Estimated by a model fitted to DFT

According to ML-r2SCAN+rVV10, FeB-type ZrGe(001) on top of orthorhombic Y4C5(010) has an ideal work of separation of 2.55 J m⁻².